Values estimated by a neural network for materials that may not exist (not first-principles results):

When Pd<sub>3</sub>B/Ga<sub>2</sub>AsSb(001) is calculated with ML-r2SCAN with HSE06 band edges (remark: this method failed a lab check), the electron Schottky barrier is 0.20 eV.